Machine-learning estimates, not calculations

{"formula": "HfSiO4", "sg": "I41/amd", "case": "vanadium migration by the interstitial mechanism, zircon-type, charge +5", "xc": "ML-estimated r2SCAN", "migration barrier [eV]": 1.04}
{"formula": "rhombohedral TaLiO₃", "sg": "R3c", "case": "As diffusing interstitially, q = +5", "xc": "surrogate r2SCAN", "migration barrier [eV]": 3.18}